Estimates for ideal, clean interfaces

When Pnma Cr3C2(100) on Pm-3m PbTiO3(110) is calculated with surrogate r²SCAN+rVV10 (remark: this method failed a lab check: work of separation), the work of separation is 2.69 J/m². We ran surrogate r²SCAN+rVV10 on the Ni$_2$Ge(001) (Pnma)/TaNi$_3$(100) (Pmmn) interface and found that its work of separation is 4.14 J/m². When the YAg(100) (Pm-3m)/LaCu$_2$(0001) (P6/mmm) interface is calculated with surrogate r²SCAN+rVV10, the work of separation is 3.07 J/m². We ran surrogate r²SCAN+rVV10 on the PbS(100) (Fm-3m)/FeP$_2$(101) (Pnnm) interface and found that its work of separation is 0.92 J/m². We ran surrogate r²SCAN+rVV10 on Mg(0001) on Ta3N5(011) (pseudobrookite structure) (remark: this method failed its lab check) and found that its work of separation is 1.33 J/m². When the AuSn$_4$(010) (Ccce)/Ag$_2$F(10-10) (P-3m1) interface is calculated with surrogate r²SCAN+rVV10, the work of separation is 1.08 J/m². When the NbAs(001) (I4$_1$md)/SrNb$_6$O$_{16}$(010) (Amm2) interface is calculated with surrogate r²SCAN+rVV10 (remark: this method failed a lab check: work of separation), the work of separation is 2.91 J/m². When P213 RuSi(110) on I-42d CuGaSe2(110) is calculated with surrogate r²SCAN+rVV10, the work of separation is 1.34 J/m². When the NdZn(100) (Pm-3m)/Bi$_2$TeO$_5$(100) (Aem2) interface is calculated with surrogate r²SCAN+rVV10 (remark: this method failed a lab check: work of separation), the work of separation is 2.82 J/m². When the PrPt$_2$(100) (Fd-3m)/AlInN$_2$(100) (Pmc2$_1$) [wurtzite (11-20)] interface is calculated with surrogate r²SCAN+rVV10 (remark: this method failed a lab check: work of separation), the work of separation is 2.92 J/m². When the PbSe(100) (Fm-3m)/AlO$_2$H(100) (Pnma) interface is calculated with surrogate r²SCAN+rVV10, the work of separation is 0.41 J/m². When the Ni$_3$Si(111) (Pm-3m)/Ba$_2$MgWO$_6$(100) (Fm-3m) interface is calculated with surrogate r²SCAN+rVV10 (remark: this method failed a lab check: work of separation), the work of separation is 1.31 J/m². We ran surrogate r²SCAN+rVV10 on Pnma YFeO3(100) on Fd-3m Ca2Nb2O7(110) and found that its work of separation is 1.18 J/m². When P-6m2 WC(10-10) on Im-3m Na(110) is calculated with surrogate r²SCAN+rVV10, the work of separation is 1.71 J/m². When Cmcm ScGe(001) on P2/c InNbO4(010) is calculated with surrogate r²SCAN+rVV10 (remark: this method failed a lab check: work of separation), the work of separation is 2.25 J/m². We ran surrogate r²SCAN+rVV10 on R-3m Sb2Te2Se(0001) on C2/m AlNbO4(110) and found that its work of separation is 0.34 J/m². When the CuAu$_3$(110) (Pm-3m)/Ti(10-10) (P6$_3$/mmc) interface is calculated with surrogate r²SCAN+rVV10, the work of separation is 4.14 J/m². When the NbN(10-11) (P-6m2)/ZrGe(110) (Pnma) interface is calculated with surrogate r²SCAN+rVV10, the work of separation is 2.81 J/m². When the Os(0001) (P6$_3$/mmc)/Mg$_2$PN$_3$(100) (Cmc2$_1$) interface is calculated with surrogate r²SCAN+rVV10 (remark: this method failed a lab check: work of separation), the work of separation is 1.81 J/m². When P6/mmm Li3N(11-20) on R-3m GeSb2Te4(0001) is calculated with surrogate r²SCAN+rVV10, the work of separation is 0.89 J/m². When the K(110) (Im-3m)/Ni$_2$Si(100) (Pnma) interface is calculated with surrogate r²SCAN+rVV10, the work of separation is 1.39 J/m². We ran surrogate r²SCAN+rVV10 on the C(0001) (P6$_3$/mmc)/NiGe(001) (Pnma) interface and found that its work of separation is 0.39 J/m². When I41md TaAs(001) on Pa-3 FeS2(100) is calculated with surrogate r²SCAN+rVV10 (remark: this method failed a lab check: work of separation), the work of separation is 3.24 J/m². When the Sn(110) (I4$_1$/amd)/ZrIr$_3$(100) (Pm-3m) interface is calculated with surrogate r²SCAN+rVV10, the work of separation is 3.87 J/m². When the ZrSiSe(001) (P4/nmm)/K$_2$SnCl$_6$(100) (Fm-3m) interface is calculated with surrogate r²SCAN+rVV10 (remark: this method failed a lab check: work of separation), the work of separation is 0.18 J/m². When Fm-3m Au(111) on Fd-3m PrMg2(111) is calculated with surrogate r²SCAN+rVV10, the work of separation is 2.75 J/m². When Fd-3m ZrMo2(100) on P42/mnm MoO2(001) is calculated with surrogate r²SCAN+rVV10, the work of separation is 3.91 J/m². When the Pt(111) (Fm-3m)/LaRhO$_3$(110) (Pnma) interface is calculated with surrogate r²SCAN+rVV10 (remark: this method failed a lab check: work of separation), the work of separation is 2.21 J/m². When the TiAl(110) (P4/mmm)/Co$_2$MnSi(110) (Fm-3m) interface is calculated with surrogate r²SCAN+rVV10, the work of separation is 3.85 J/m². We ran surrogate r²SCAN+rVV10 on the NbSb$_2$(10-1) (C2/m)/BaSi$_2$O$_5$(100) (Pnma) interface (remark: this method failed a lab check: work of separation) and found that its work of separation is 0.29 J/m². We ran surrogate r²SCAN+rVV10 on Pm-3m YPd3(100) on Fd-3m Ge(100) (remark: this method failed a lab check: work of separation) and found that its work of separation is 3.7 J/m². When the LiPb(11-20) (R-3m)/Mn$_3$Ga(001) (I4/mmm) interface is calculated with surrogate r²SCAN+rVV10, the work of separation is 1.86 J/m².